README: all listed values are machine-learned estimates of what the stated method would give and should not be cited as calculations or measurements. Some random noise has been added.

Modelling an extra tungsten atom between lattice sites at the interface of Si(111) with an overlayer of YTe (remark: an idealized interface) with surrogate r2SCAN, one finds that the segregation energy (best interface site versus semiconductor bulk, negative values favour pile-up) is -1.1 eV.
The table lists the surrogate r2SCAN dopant segregation energy for a single zirconium interstitial where HfN meets Si(110) (remark: an idealized interface) as -1.46 eV.
The table lists the surrogate r2SCAN bulk-to-interface segregation energy for interstitial zinc sitting between the amorphous Al0.5Ca0.5O0.91N0.23 film and the Si3Ge(001) surface (remark: an idealized interface; a learned potential made the glass) as -1.85 eV.
Q: What is the surrogate r2SCAN minimum segregation energy (interface minus semiconductor interior, at the most favourable site) for a substitutional selenium atom in the interfacial region of LaCu2 (relaxed from COD 1524225)/Si(111) (remark: an idealized interface)? A: about -1.9 eV.
Estimated best-site segregation energy (interface minus semiconductor interior) for interstitial lithium at an interface site in the CaGe/Si(110) stack (remark: an idealized interface) (surrogate r2SCAN): -0.8 eV.
The segregation energy obtained with surrogate r2SCAN for a single carbon atom replacing Si at the amorphous Ga2O3/Si(001) interface (remark: an idealized interface; a learned potential made the glass) is -1.49 eV.
For the interface segregation energy (lowest-energy interface site minus semiconductor bulk site) for niobium at an interstitial site at the interface that Si(001) forms with TaMoN (remark: an idealized interface), the surrogate r2SCAN value is -2.8 eV.
Surrogate r2SCAN segregation energy (energy change on moving the dopant from inside the semiconductor to its most stable interface site) for a single titanium interstitial placed at the amorphous ScTaO4-on-SiGe(001) interface (remark: an idealized interface; a learned potential made the glass): about -3.96 eV.
In surrogate r2SCAN, the segregation energy (best interface site versus semiconductor bulk, negative values favour pile-up) associated with an interface between K (bcc) and Si(111) containing interstitial carbon (remark: an idealized interface) is -1.60 eV.
As for an interstitial oxygen atom sitting between the Ta2AlC (MAX phase) film and the Si(111) surface (remark: an idealized interface), the dopant segregation energy (positive if the dopant prefers the semiconductor interior to every interface site) with surrogate r2SCAN comes out at about 0.27 eV.
The predicted best-site segregation energy (interface minus semiconductor interior) for substitutional indium on the Ge site located at the Ge(001)/amorphous HfO2 boundary (remark: an idealized interface; a learned potential made the glass), using surrogate r2SCAN, is about -1.0 eV.
We consider the Yb (fcc)/Si(111) interface with one platinum atom in an interstitial position (remark: an idealized interface), for which the surrogate r2SCAN interfacial segregation energy (energy at the preferred interface site, taking the semiconductor interior as zero) is -3.50 eV.
The surrogate r2SCAN prediction for the dopant segregation energy (positive if the dopant prefers the semiconductor interior to every interface site) of a single nickel interstitial at the boundary between SiGe(001) and a film of amorphous Ti0.8Si0.2O2 (remark: an idealized interface; a learned potential made the glass) is 0.0 eV.
